Estimates, from a fitted model

For each compound: ML-estimated static relative permittivity; ML-estimated bulk modulus [GPa]
CsBr2 6.7, 9.4
NaCaFeO4 (sodium calcium iron oxide) 14, 77
Ca2GdO6Sb 18, 144
HfPtO4 (hafnium platinum oxide) 14, 241
Cr0.7Ga0.3F3 (chromium gallium fluoride) 5.7, 46.5
monoclinic HO5SeY (space group P2_1/c) 9, 75
CaCo4F18Ni2Ti 6.7, 79
LiCrCl4 (lithium chromium chloride) 6.1, 21.0